ML estimates:

tetragonal La₂PdN₂F₂ in I4/mmm / ML-r²SCAN / reflectance (550 nm) 18.1 %
hexagonal ordered Ti₃In₀.₅Ga₀.₅ in P6̄m2 / ML-r²SCAN / reflectance (550 nm) 53.7 %